# Predictions of a model fitted to DFT for materials that may not exist (not simulated directly)

Within ML-r2SCAN, Er4Cr3Cd2Ni7As3 in R-3m, No. 166 is found to have an absorption of a small sphere in water (700 to 1350 nm) of 5.1 μm²/μm³.